compound  method  remark  work of separation W<sub>sep</sub> [J/m^2]
cadmium(0001) on top of tantalum carbide (001)  ML-r²SCAN+rVV10  this method failed a lab check  1.12
Ru(0001) on SnO2(110) (rutile structure)  ML-r²SCAN+rVV10  this method failed a lab check  2.02
chromium(110) on top of bismuth oxychloride (001)  ML-r²SCAN+rVV10  this method failed a lab check  0.85
niobium(110) on top of nickel germanide (111)  ML-r²SCAN+rVV10  this method failed a lab check  3.71
iridium(001) on top of lithium oxide (110)  ML-r²SCAN+rVV10  this method failed a lab check  1.73
antimony(0001) on top of strontium fluoride (111)  ML-r²SCAN+rVV10  this method failed a lab check  0.21
thallium(0001) on top of lithium tantalate (11−20)  ML-r²SCAN+rVV10  this method failed a lab check  0.44
ruthenium(0001) on top of N-ended ditantalum nitride (0001)  ML-r²SCAN+rVV10  this method failed a lab check  3.07